Machine-learning estimates, not calculations

crystal, space group, system, theory, remark, result
bixbyite In2O3, -, nearest-neighbour configuration of the Hf_In substitutional defect and the O vacancy, surrogate HSE06, -, binding energy for all-neutral constituents -0.56 eV
zinc-blende GaAs, -, P on Ga's site next to Si on As's site, estimated HSE06, -, binding energy (positive if they attract) (P_Ga(+2) + Si_As(-1) → P_Ga–Si_As(+1)) 1.07 eV
sinoite (Si2N2O), -, single Be interstitial directly beside one Li atom in place of a host Si atom, ML-predicted HSE06, -, E_B (neutral) 8.23 eV
Sc2O3, -, "Bi_int, q = -1, bixbyite", ML-estimated HSE06, -, long-range migration barrier 1.49 eV
diamond-cubic Ge, Fd-3m, complex of a Cu interstitial and interstitial N, surrogate HSE06, shallow levels aren't counted, location of ε(+1/0) above the valence band edge 0.09 eV
4H-SiC, P63mc, O_C-Pt_C pair, surrogate HSE06, -, fixed-charge binding energy (q = -1) 1.67 eV
β-Ga2O3, -, complex of Mg in place of one Ga atom and a F_i interstitial, ML-estimated HSE06, shallow levels aren't counted, ε(+1/0) measured down from the conduction band edge 3.69 eV
quartz-type GeO2, -, Li on Ge's site next to interstitial H, ML-HSE06, -, pair binding energy for a Fermi level at mid-gap 2.62 eV
"Hf0.5Zr0.5O2 in hafnia's polar orthorhombic form, with Hf and Zr in alternate (001) planes", -, complex of strontium replacing a hafnium atom and titanium replacing a zirconium atom, estimated HSE06, shallow levels aren't counted, "-3/-4 level, VBM-referenced 5.49 eV"
cubic Y2O3, Ia-3, Ga at a site normally held by Y next to the H_i defect, surrogate HSE06, shallow levels aren't counted, charge transition level (+1/-1) below the conduction band minimum 2.08 eV
theta-Al2O3, -, first-neighbour pair formed by Te occupying one O site and N occupying one O site, ML-predicted HSE06, shallow levels aren't counted, "+3/+2 level, VBM-referenced 1.14 eV"
silicon, -, complex of the O_i defect and the Fe_i defect at nearest-neighbour separation, ML-HSE06, shallow levels aren't counted, +1/0 level below the conduction band minimum 0.39 eV
HfSiO4, I41/amd, complex of an extra Be atom between lattice sites and substitutional In on the Hf site at nearest-neighbour separation, estimated HSE06, -, binding energy (positive if they attract) (Fermi level at the conduction band's bottom) -0.4 eV
rutile SnO2, -, one Li atom in place of a host Sn atom next to F at a site normally held by O, ML-HSE06, shallow levels aren't counted, thermodynamic -1/-2 level above the valence band 1.44 eV
Cu2O, -, "Au_int(-1), cuprite", ML-HSE06, -, long-range migration barrier 0.66 eV
Y3Al5O12, Ia-3d, "nickel migration by the interstitial mechanism, garnet, charge +1", ML-HSE06, -, migration barrier 0.47 eV
α-quartz SiO2, -, Ge on Si's site next to interstitial Fe, ML-HSE06, shallow levels aren't counted, ε(+2/+1) referenced to the valence band edge 1.38 eV
bulk hexagonal BN, -, mobile interstitial Ru in the 0 charge state, ML-predicted r2SCAN, -, migration barrier 0.35 eV
bulk 2H-MoS2, -, "nearest-neighbor pair of a N_i interstitial and an extra, interstitial H atom", ML-predicted HSE06, -, "energy lowering upon pairing, H_i(+1) + N_i(-1) → H_i–N_i(0) 2.3 eV"
InGaZnO4, P2/m, "Sc on Ga's site next to interstitial F, an ordered alloy", ML-predicted HSE06, shallow levels aren't counted, ε(0/-1) − E_V 0.9 eV
m-ZrO2, -, germanium replacing a zirconium atom next to lithium in place of one zirconium atom, surrogate HSE06, shallow levels aren't counted, ε(0/-1) − E_V 1.06 eV
"In0.5Ga0.5As, with In and Ga in alternate (001) planes (the real alloy is mostly random)", -, S on the As sublattice immediately neighbouring Ta occupying one Ga site, estimated HSE06, shallow levels aren't counted, transition level below conduction band (+2/+1) 0.53 eV
wurtzite AlN, -, In_Al-Fe_i pair, ML-HSE06, shallow levels aren't counted, thermodynamic +2/+1 level above the valence band 1.22 eV
fluorite-type NiSi2, -, vacancy-mediated Sn_Ni (V_Ni partner), surrogate r2SCAN, -, migration enthalpy 3.49 eV